Estimates, from a fitted model

Columns: ML-estimated direct gap [electron-volts]; ML-estimated highest Γ-point phonon frequency [cm⁻¹]; ML-estimated Debye temperature θ_D [kelvin]; ML-estimated enthalpy of formation [eV/atom]; ML-estimated static dielectric constant
NaGd6B3O14: 5.52 1198 406 -3.41 16
NdFe2O4 (neodymium iron oxide): 1.23 689 427 -2.39 21
Ba6Zn4FeSnAs9: 0.66 258 232 -0.87 18
Cu3AsSe3: 1.13 263 175 -0.19 19
AgIn0.98Sn0.02O2 (silver indium tin oxide) (space group R-3m): 2.98 617 292 -1.26 9
DyBiO3 (dysprosium bismuth oxide): 3.59 611 285 -2.53 31
Ba2TaN3 (barium tantalum nitride): 2.63 837 249 -1.28 19
RhSbS4 (space group C2/m): 1.66 411 265 -0.40 28
Ga0.95In0.05Sb (gallium indium antimonide): 0.83 227 265 -0.21 16
GeSe0.78S0.22: 1.27 279 228 -0.29 22
SrClF5: 5.76 696 226 -2.10 5.9
RbHoMoS4 (rubidium holmium molybdenum sulfide): 1.53 435 214 -1.49 12
Zn2GaCu0.98Na0.02S4: 2.89 362 344 -0.90 9
FeAg2Bi2SeCl15: 2.34 354 152 -0.78 9
LiBiI4 (lithium bismuth iodide): 2.20 221 123 -0.70 16
CrDyO18Ta6: 3.57 958 402 -3.10 36
NiAl2S4 (nickel aluminum sulfide): 1.82 517 346 -1.13 10
Sn0.98Bi0.02Te: 0.07 44.7 200 -0.31 170
SrSe0.7S0.3: 4.17 201 275 -2.38 10
Na2Ge2Pd: 0.99 315 252 -0.34 15
GdGe3N5: 3.81 891 494 -0.59 14
La4W5O21 (lanthanum tungsten oxide): 4.64 927 292 -2.83 14
Zr3Co3Sb4 (zirconium cobalt antimonide): 0.67 275 370 -0.70 40
Ca2In2S5 (calcium indium sulfide): 2.70 385 260 -1.47 12